Surrogate-model predictions

Formula  Functional  Remark  Result
Ti(0001) on KCl(110) (rock salt structure)  ML-estimated r2SCAN+rVV10  this method failed a lab check: a work of adhesion's change between two substrates  work of interfacial separation per unit area 0.75 J/m²
R-3c InF3(10-14) on R-3c InBO3(10-14)  ML-estimated r2SCAN+rVV10  -  interface separation energy 2.17 J/m²
Fm-3m Ag(110) on R-3m CaGa2As2(11-20)  ML-estimated r2SCAN+rVV10  this method failed a lab check: work of separation  interface separation energy 1.35 J/m²
Fm3̄m NbN(100)/P3̄m1 MgCl₂(0001)  ML-estimated r2SCAN+rVV10  this method failed a lab check: work of separation  interface separation energy 0.38 J/m²
Co(0001) on TaN(001) (rock salt type)  ML-estimated r2SCAN+rVV10  this method has passed no lab check, and failed one on pairs that react  work of interfacial separation per unit area 3.92 J/m²
P6/mmm ZrB₂(101̄1)/Pm3̄n V₃Sn(100)  ML-estimated r2SCAN+rVV10  -  interface separation energy 3.88 J/m²
P4₂/n Zr₃Si(100)/P4/nmm BiOI(001)  ML-estimated r2SCAN+rVV10  this method failed a lab check: work of separation  interface separation energy 1.03 J/m²
Pm3̄n Nb₃Pt(111)/P3̄m1 PtTe₂(0001)  ML-estimated r2SCAN+rVV10  -  interface separation energy 2.68 J/m²
NiAl(110) on ZrO2(001) (baddeleyite structure)  ML-estimated r2SCAN+rVV10  this method failed a lab check: a work of adhesion's change between two substrates  work of interfacial separation per unit area 1.26 J/m²
Fm3̄m Pt(111)/P4̄2₁c Pd₄Se(110)  ML-estimated r2SCAN+rVV10  -  interface separation energy 3.53 J/m²
Pnma Cr₃C(011)/Cmcm ZrGe₂(010)  ML-estimated r2SCAN+rVV10  -  interface separation energy 3.9 J/m²
P6₃/mmc Ti₂GaN(0001)/P6₃/mmc V₂AlC(0001)  ML-estimated r2SCAN+rVV10  -  interface separation energy 6 J/m²